Machine-learning estimates, not calculations

formula; space group; case; theory; Eb for Co_i⁺ + Fe_i⁰ ⇌ (Co_i–Fe_i)⁺ (positive means attraction) [eV]
diamond cubic Si; Fd-3m; interstitial Co next to interstitial Fe; surrogate DFT-HSE06; 0.28